Values estimated by a neural network for known or invented materials (not first-principles results):

We ran ML-r²SCAN on the (10-10) surface of PtBi (space group P63/mmc) and found that its surface energy σ is 0.65 J/m2.
We ran ML-r²SCAN+rVV10 on ordered Rb₀.₈Na₁.₂TlBr₅ (space group Pnma) and found that its bulk modulus K is 16.0 GPa.
We ran ML-r²SCAN+rVV10 on bilayer TeCuP2S6 (remark: this method failed a lab check) and found that its W_sep is 0.251 J/m2.
When a (100) slab of silicon nitride (Si₃N₄) (space group Fd-3m) is calculated with ML-r²SCAN, the surface energy σ is 2.93 J/m2.
We ran ML-r²SCAN on LiAlSi₂N₄ (space group Pc) and found that its r2SCAN electronic dielectric constant is 4.08.
We ran ML-RPBE on a (210) slab of Ca₆Zn₆As₃P₃O₄ (space group F-43m) and found that its H adsorption energy (RPBE) is -0.36 eV.
We ran ML-HSE06 on a (02-21) slab of KIrH₆ (space group R-3) (from the bulk band edges) and found that its VBM depth below vacuum is 5.67 eV.
When CuCr₃S₅ (space group Ia-3d) is calculated with ML-r²SCAN, the heat of formation is -0.92 eV atom⁻¹.
When a pair of Ca_Zn and Zn_Ca antisite defects in CaZn₂N₂ (space group P-3m1) (charge: 0) is calculated with ML-r²SCAN, the E_f (close antisite pair) is 2.81 eV.
When Mg on Al's site in Al2Ti2O7 (space group P21/c) is calculated with ML-r²SCAN with HSE06 band edges (remark: further charges may be stable), the (0/−) level relative to the valence band maximum is 1.14 eV.
We ran ML-r²SCAN, quasi-harmonic to first order on UWBi₂ (space group Pnma) and found that its r2SCAN-calculated average linear thermal expansivity at T = 300 K is 12.8 ×10⁻⁶ K⁻¹.
We ran ML-r²SCAN on SGeO₄ (space group Cmmm) and found that its heat of formation is -1.18 eV atom⁻¹.
We ran ML-r²SCAN+U on CaMn4Si5O15 (space group P-1) (at 300 K) and found that its lattice thermal conductivity κ_pure of isotopically pure material is 2.68 W m⁻¹ K⁻¹.
When ordered Y₂Mg₅.₅Zn₀.₅TiCu (space group Pnma) is calculated with ML-revTPSS, the heat of formation is -0.04 eV atom⁻¹.
We ran ML-r²SCAN on Ca3Y3MnS8 (space group R-3m) and found that its predicted bandgap is 0.00 eV.
We ran ML-r²SCAN+U on Zn2Ga2O5 (space group P21) and found that its effective mass of electrons is 0.28 m_e.
When MgGe4O5 (space group I-4m2) (at 300 K) is calculated with ML-r²SCAN+rVV10, the lattice thermal conductivity κ_pure of isotopically pure material is 7.5 W m⁻¹ K⁻¹.
We ran an ML model of a dielectric-dependent hybrid with spin–orbit coupling on the junction between β-AlₓIn₁₋ₓGaO₃ (x = 0.5) and β-Ga₂O₃, strained to β-Al₁.₅In₀.₂₅Ga₀.₂₅O₃ (010) (remark: this method failed a lab check) and found that its band offset CBM(second layer) − CBM(first layer) is 0.17 eV.
We ran ML-r²SCAN on AlTaOx glass (Al:Ta = 52:48) (remark: a learned potential made the glass) and found that its energy of formation per atom is -3.02 eV atom⁻¹.
We ran ML-r²SCAN+rVV10 on a trigonal BiPO₄(0001)/face-centered cubic Al(100) junction (remark: this method failed a lab check) and found that its ideal work of separation is 1.35 J/m2.
We ran ML-r²SCAN on Sc₂Ti₂Ge₈Rh (space group Pmm2) and found that its electron-phonon resistivity at 300 K is 39.0 micro-ohm cm.
We ran ML-r²SCAN with HSE06 band edges on Cl(O) in bodieite (Bi₂(SO₄)(TeO₃)₂) (remark: further charges may be stable) and found that its (0/−) level relative to the valence band maximum is 3.38 eV.
We ran ML-r²SCAN on an amorphous SiO₂/HfO₂ stack with an oxide layer whose cations are 75% lithium and 25% tin (remark: a learned potential made the glass; this method failed a lab check; the HfO2 is largely crystalline) and found that its threshold voltage shift is -0.705 V.
We ran ML-r²SCAN on Sc5ZnAl4 (space group P4/mmm) and found that its bulk modulus K is 81 GPa.